Approximate values: calculated results with some random noise added.

In this work, the binding energy of the complex (neutral defects, positive if bound) for Si replacing Hf adjacent to Nb replacing Hf ($\mathrm{Si_{Hf}}$–$\mathrm{Nb_{Hf}}$) in monoclinic hafnium(IV) oxide at the approximate HSE06 hybrid DFT level is about 0.12 eV.
With approximate HSE06 hybrid DFT, the binding energy of the complex (Fermi energy at mid-gap, positive if bound) for Ti replacing Ga adjacent to Ge replacing Ga ($\mathrm{Ti_{Ga}}$–$\mathrm{Ge_{Ga}}$) in beta-gallium sesquioxide is -0.53 eV.
Evaluating the relative energy of the interface interstitial (main interface site as zero) for interstitial oxygen at the interface of GaAs grown on (001)-oriented germanium (1.55×10¹⁴ per cm²) (remark: a nearly equal site gives another shift) with approximate HSE06 hybrid DFT gives 0.0 eV.
Modelling F replacing O adjacent to Ba replacing Hf ($\mathrm{F_{O}}$–$\mathrm{Ba_{Hf}}$) in monoclinic hafnium(IV) oxide with approximate r2SCAN meta-GGA, one finds that the ΔE relative to the closest pair (lowest found, q = -1, d = 3.92 Å) is 0.6 eV.
When the gadolinium oxide (110)/magnesium scandium sulfide (110) heterojunction (remark: 4f levels left out) is treated with approximate r2SCAN+rVV10 with HSE06 band edges, the conduction band offset E$_c$(film) − E$_c$(substrate) is about 2.3 eV.
For gallium antimonide (001) contacted by samarium (remark: this method failed a lab check: a barrier's change between two contacts on one III–V crystal; this method failed a lab check: a barrier's change between two nitrides or other such compounds on Si or Ge; 4f levels left out), the approximate r2SCAN with HSE06 band edges Schottky barrier Φ$_n$ is -0.10 eV.
The approximate r2SCAN+rVV10 with HSE06 band edges number for the Schottky barrier Φ$_p$ of gallium arsenide (110) with a HfRu(110) overlayer (remark: this method failed a lab check: a barrier's change between two metals on one substrate) is about 1.10 eV.
[approximate PBE0] The (0/−2) thermodynamic transition level above the valence band edge for Y replacing Hf adjacent to La replacing Hf ($\mathrm{Y_{Hf}}$–$\mathrm{La_{Hf}}$) in monoclinic hafnium(IV) oxide (P2$_1$/c) (remark: the host may rearrange around La_Hf–Y_Hf(0)) is about 1.77 eV.
